These calculated values have been blurred a little, so none is exact

Crystal; Symmetry; Case; Functional; Result
ferroelectric orthorhombic HfO₂; -; Hᵢ–La_Hf pair; approximate hybrid DFT (HSE06); binding energy for La_Hf⁻¹ + Hᵢ⁺¹ -> (La_Hf-Hᵢ)⁰ (positive means attraction) -0.02 eV
4H-SiC; P6₃mc; Ga_Si–Ga_Si pair; approximate hybrid DFT (HSE06); binding energy for Ga_Si⁰ + Ga_Si⁰ -> (Ga_Si-Ga_Si)⁰ (positive means attraction) 0.4 eV
alpha-quartz SiO₂; P3₂21; v_O–B_Si pair; approximate hybrid DFT (HSE06); binding energy for B_Si⁰ + v_O⁰ -> (B_Si-v_O)⁰ (positive means attraction) 3 eV